Estimates, from a fitted model

# ML-estimated elastic constant C44 [gigapascals]; ML-estimated melting temperature [kelvin]
EuIn3(BO3)4 56, 1663
FeGe0.07Si0.93 128, 1605
Cr1.86Fe0.14O3 (space group R-3c) 128, 2230
Al0.72Ge0.08Co6.32W0.88 (space group Pm-3m, #221) 162, 1553
Ni3.04Al0.88Ta0.056Sc0.024 126, 1543
SrSe3 24.0, 1073
KCsI2 (space group Fm-3m, #225) 3.17, 874
Ba3MgIrO6 43.2, 1754